These calculated values have been blurred a little, so none is exact

Compound & Symmetry & System & Method & Remark & Result \\
\hline
rutile germanium dioxide & - & Y–vacancy pair moving on the Ge sublattice, -5 charge state & approximate DFT (r2SCAN) & The guest and the vacancy have formal charges of one sign, so they may repel, and be kept together only by the definition & migration barrier (within the (1 1 0) plane) 2.71 eV \\
rhombohedral lanthanum aluminate & - & C diffusing interstitially, -2 charge state & approximate DFT (r2SCAN) & - & migration barrier (in all three dimensions) 2.26 eV \\
3C-silicon carbide & - & Sb–vacancy pair moving on the Si sublattice, neutral, unpaired electrons: 1 & approximate DFT (r2SCAN) & - & migration barrier (in all three dimensions) 4.59 eV \\
ZrN & Fm-3m & Zn migration by the vacancy mechanism, rock-salt, on Zr's site, paired with a vacancy of Zr & approximate DFT (r2SCAN) & The lowest form has the vacancy as far from the guest as the definition allows, so they may repel, and be kept together only by the definition & migration barrier (in all three dimensions) 3.65 eV \\